compound	space group	theory	lowest plasma frequency [eV]
ordered GaSb0.5P0.5	R-3m, no. 166	ML-DFT (r2SCAN)	1.99
BaIrIn3	I4mm, no. 107	ML-DFT (r2SCAN)	3.82
ScCrOs2	P4/mmm, no. 123	ML-DFT (r2SCAN)	3.60
TiNb6CrNi7Au	R-3m, no. 166	ML-DFT (r2SCAN)	2.10
MgTi2Mn2Ir2Al	P-4m2, no. 115	ML-DFT (r2SCAN)	1.67
ordered LaGa3.5Al0.5	P-4m2, no. 115	ML-DFT (r2SCAN)	3.66
Dy2PAl9	P4/mmm	ML-DFT (r2SCAN)	4.95
Ba2Pd2Ag	Immm, no. 71	ML-DFT (r2SCAN)	2.79
La4Th4SiSnP14	P2/m	ML-DFT (r2SCAN)	0.67
Zn8GaSi	Cm, no. 8	ML-DFT (r2SCAN)	5.91
Mg4In4Ga	I4/mmm, no. 139	ML-DFT (r2SCAN)	7.06
Sn4As2Se	I4/mmm	ML-r2SCAN+rVV10	3.96
DyHf3Al9ZnPd4	P-31m, no. 162	ML-DFT (r2SCAN)	2.41
MgFeIr4Al2	P4/mmm, no. 123	ML-DFT (r2SCAN)	4.48
BaAu4Sn	C2/m, no. 12	ML-DFT (r2SCAN)	3.00
Pt2FeCo3	R-3m, no. 166	ML-DFT (r2SCAN)	5.20